Formula & Space group & Case & Functional & Remark & Result \\
\hline
cubic Mg₃In₆Al₄Sn₃P₁₆ & P-43n & - & ML-DFT-r2SCAN & - & estimated band gap 1.8 eV \\
β-(AlₓIn₁₋ₓ)₂O₃ (x = 0.75)/β-(AlₓGa₁₋ₓ)₂O₃ (x = 0.375) heterostructure, (010) orientation, at the in-plane lattice constant of β-AlGaO₃ & - & - & an ML model of a dielectric-dependent hybrid + spin-orbit coupling & this method failed a lab check & electron barrier from the first layer into the second 0.1 eV \\
orthorhombic Sr₂GaAsSe₅ & Cmc2₁ & - & ML-r2SCAN+rVV10 & - & bulk modulus 44 GPa \\
Mg₀.₈Si₀.₂O₁.₂ gate dielectric on SiGe₃ & - & - & ML-r2SCAN with hybrid band edges & a learned potential made the glass; this method failed a lab check & electron barrier 2.5 eV \\
orthorhombic Cu₂Si₂S₅ & Cmc2₁ & P_{S} & an ML model of the study of a defect (r2SCAN+rVV10, against HSE06's band edges, with one trapped carrier's self-interaction removed) & further charges may be stable & defect's formation energy in mid-gap, under the growth that favours it 0.6 eV \\
ZrNbSe4 & P2/m & (001) surface & ML-rev-vdW-DF2 & - & work function 5.3 eV \\
amorphous Si24Ge15Se10S51 & - & - & an ML model of a learned potential & - & density 2.3 g/cm³ \\
Ca2AlO3Cl & P4/nmm & - & ML-r2SCAN+rVV10 & - & hole mass 1.4 m_e \\